Ba₃Cr₂WO₉ (space group P6₃/mmc), 300 K; ML-r2SCAN+U; isochoric heat capacity 2.5 MJ/(m³ K)
Sr₂PtO₃ (space group Immm); ML-r2SCAN shifted to the HSE06 gap; refractive index at 589 nm (along c) 2.1